According to ML-HSE06, a S-on-Cd antisite in Cd3S2Se [#9] (remark: further charges may be stable) has a (+1/0) level relative to the valence band maximum of 0.58 eV. According to ML-HSE06, interstitial S in ZnCoS2 [I-42d] (remark: further charges may be stable) has a (+1/0) level relative to the valence band maximum of 0.41 eV. According to ML-HSE06, F on O's site in RbDyO2 [R-3m] (remark: further charges may be stable; 4f levels left out) has a (+1/0) level relative to the valence band maximum of 5.13 eV. According to ML-DD-RSH-CAM, a Bi-on-Nb antisite in BiNbO4 (bismuth orthoniobate) [#52] (remark: further charges may be stable) has a (+1/0) level relative to the valence band maximum of 1.28 eV. According to ML-r²SCAN with HSE06 band edges, N replacing O in C20H14O10Zn [#18] (remark: further charges may be stable) has a (+1/0) level relative to the valence band maximum of 0.19 eV. At the ML-DD-RSH-CAM level, Ti replacing Al in MgAl2SiN4 [#121] (remark: further charges may be stable) shows a (+1/0) level relative to the valence band maximum of 3.74 eV. At the ML-HSE06 level, In replacing Ge in GeSe2 (germanium(IV) selenide) [#14] (remark: further charges may be stable) shows a (+1/0) level relative to the valence band maximum of 0.37 eV. According to ML-HSE06, Te vacancy in SrTeON2 [P1] (remark: further charges may be stable) has a (+1/0) level relative to the valence band maximum of 1.23 eV. According to ML-r²SCAN with HSE06 band edges, a F monovacancy in CaGaF5 [#15] (remark: further charges may be stable) has a (+1/0) level relative to the valence band maximum of 6.22 eV. According to ML-r2SCAN, P replacing Ge in GeO2 (germanium(IV) oxide) [#152] (remark: further charges may be stable) has a (+1/0) level relative to the valence band maximum of 4.97 eV. At the ML-r²SCAN with HSE06 band edges level, Cl replacing S in Ge5B2S9 [#30] (remark: further charges may be stable) shows a (+1/0) level relative to the valence band maximum of 1.55 eV. At the ML-HSE06 level, N on O's site in Li5AlO4 [Pbca] (remark: further charges may be stable) shows a (+1/0) level relative to the valence band maximum of 1.42 eV. At the ML-r²SCAN+rVV10 with HSE06 band edges level, F on S's site in RbYS2 [R-3m] (remark: further charges may be stable) shows a (+1/0) level relative to the valence band maximum of 3.20 eV. At the ML-r²SCAN+rVV10 with HSE06 band edges level, interstitial Se in MnZn4Ge3Se8 [I-4m2] (remark: further charges may be stable) shows a (+1/0) level relative to the valence band maximum of 0.16 eV. According to ML-r²SCAN with HSE06 band edges, O vacancy in CsAs(PO4)2 [P-3] (remark: further charges may be stable) has a (+1/0) level relative to the valence band maximum of 2.22 eV. At the ML-r²SCAN+rVV10 with HSE06 band edges level, an interstitial Cu atom in Sc2Te2Se [#166] (remark: further charges may be stable) shows a (+1/0) level relative to the valence band maximum of 0.79 eV. At the ML-DD-RSH-CAM level, Sn replacing Na in Na2ZnGeTe4 [#82] (remark: further charges may be stable) shows a (+1/0) level relative to the valence band maximum of 1.57 eV. According to ML-r2SCAN, interstitial O in BaSr2TeO6 [P21/c] (remark: further charges may be stable) has a (+1/0) level relative to the valence band maximum of 0.97 eV. According to ML-DD-RSH-CAM, Ce replacing Sr in Sr2CuO2Br [#166] (remark: further charges may be stable) has a (+1/0) level relative to the valence band maximum of 4.39 eV. According to ML-HSE06, Se on Li's site in Li8PbO6 [R-3] (remark: further charges may be stable) has a (+1/0) level relative to the valence band maximum of 2.83 eV. According to ML-HSE06, Y replacing K in K4Tl3MnO8 [#12] (remark: further charges may be stable) has a (+1/0) level relative to the valence band maximum of 1.62 eV. According to ML-r²SCAN with HSE06 band edges, an interstitial O atom in SiS2 (silicon(IV) sulfide) [#154] (remark: further charges may be stable) has a (+1/0) level relative to the valence band maximum of 0.47 eV. At the ML-DD-RSH-CAM level, an interstitial H atom in Dy2Ti2O7 (dysprosium dititanate) [#111] (remark: further charges may be stable; 4f levels left out) shows a (+1/0) level relative to the valence band maximum of 4.43 eV. At the ML-HSE06 level, a native Cd interstitial in CdS (cadmium monosulfide) [#225] (remark: further charges may be stable) shows a (+1/0) level relative to the valence band maximum of 1.22 eV. At the ML-r²SCAN with HSE06 band edges level, Sr on Ag's site in AgIn5S8 [F-43m] (remark: further charges may be stable) shows a (+1/0) level relative to the valence band maximum of 0.90 eV. At the ML-r²SCAN with HSE06 band edges level, a Fe monovacancy in Hf2Fe2Ir2GaAl [#115] (remark: further charges may be stable) shows a (+1/0) level relative to the valence band maximum of 0.43 eV. According to ML-DD-RSH-CAM, Ga replacing Sc in YScSe3 [#12] (remark: further charges may be stable) has a (+1/0) level relative to the valence band maximum of 0.01 eV. According to ML-HSE06, Tm replacing Sr in K2SrP4O12 [#82] (remark: further charges may be stable; 4f levels left out) has a (+1/0) level relative to the valence band maximum of 6.85 eV. At the ML-HSE06 level, Si replacing Al in BaSr2AlO4F [#140] (remark: further charges may be stable) shows a (+1/0) level relative to the valence band maximum of 5.59 eV. At the ML-HSE06 level, F replacing O in NdAsO4 (neodymium orthoarsenate) [#141] (remark: further charges may be stable; 4f levels left out) shows a (+1/0) level relative to the valence band maximum of 3.46 eV. According to ML-HSE06, Nd replacing Na in RbNaTe [#129] (remark: further charges may be stable; 4f levels left out) has a (+1/0) level relative to the valence band maximum of 2.82 eV. According to ML-HSE06, N replacing S in Na2S (sodium monosulfide) [#225] (remark: further charges may be stable) has a (+1/0) level relative to the valence band maximum of 1.15 eV.